Re(0001) on BeAl2O4(100) (olivine structure)
functional: ML-r²SCAN+rVV10 with HSE06 band edges
electron barrier: 5.0 eV

columbite CaNb₂O₆(100) on an α-Ge₃N₄(10-10) substrate
functional: ML-r²SCAN+rVV10 with HSE06 band edges
valence offset (film less substrate): -1.9 eV

rhombohedral RbIO₃(11-20) on an orthorhombic ScAlN₂(010) [wurtzite (10-10)] substrate
functional: ML-r²SCAN+rVV10 with HSE06 band edges
valence offset (film less substrate): -1.5 eV

(11-20)-oriented MgHfO₃ surface in R3c, #161, from the bulk band edges
functional: ML-hybrid DFT (HSE06)
ionization energy: 8.4 eV

non-crystalline Hf₀.₆₁W₀.₂₃Ti₀.₁Ge₀.₀₆O₂.₂₃
functional: ML-r²SCAN+rVV10
remark: a learned potential made the glass
density: 7.5 g/cm³

Cu(111) bonded to orthorhombic perovskite-structured LaScO₃(100)
functional: ML-r²SCAN+rVV10
remark: this method failed a lab check
work of separation: 1.2 J/m²

Zr5La6S2 in P21, (010) surface
functional: an ML model of the study of adsorption in HSE06 (starting from r²SCAN's structures)
adsorption energy of H by HSE06: -1.1 eV

(010)-oriented LiGaO₂ surface in Cm, #8, from the bulk band edges
functional: ML-DFT (r2SCAN)
ionization energy: 6.6 eV

Ge(111) contacted by NbNi₃
functional: ML-DFT (r2SCAN)
interface energy: 0.6 J/m²

In₀.₄₃₇₅Al₀.₅Ga₀.₀₆₂₅As–ZnSe₀.₅₆₂₅S₀.₄₃₇₅ heterointerface on GaAs(001)
functional: ML-HSE06 + spin-orbit coupling
remark: this method failed a lab check
hole barrier from the first layer into the second: 1.0 eV

(100)-oriented Ti₂V₃GaO₁₁ surface in P2₁/c, #14
functional: ML-r²SCAN+U
ionization energy: 5.9 eV

largely disordered Sr₃Al/amorphous ZrO₂, with 7 O/nm² at the interface
functional: ML-DFT (r2SCAN)
remark: a learned potential made the glass; this method failed a lab check
effective work function: 3.5 eV